README: all listed values are machine-learned estimates of what the stated method would give and should not be cited as calculations or measurements. Some random noise has been added.

Note that the surrogate DFT (r2SCAN) dopant segregation energy for C at a site normally held by Si at the interface between CuAl and Si(111) (remark: an idealized interface) is about 0.3 eV.
For a vacancy whose nearest neighbours include two B and one Mg in diamond cubic Si (Fd-3m), surrogate hybrid DFT (HSE06) gives the vacancy-dopant cluster binding energy (amount by which the neutral cluster lies below all its isolated neutral parts) as 3.34 eV.
When As on O's site next to H on O's site in alpha-SnO (P4/nmm) is treated with surrogate hybrid DFT (HSE06), the binding energy of the complex (positive means attraction) for neutral pair from neutral constituents is 0.90 eV.
Next is the Ni interstitial trapped by a monovacancy with one Sb substituted in its first shell in diamond cubic Si (Fd-3m) (remark: all defects neutral), where surrogate hybrid DFT (HSE06) puts the stepwise interstitial binding energy at 3.5 eV.
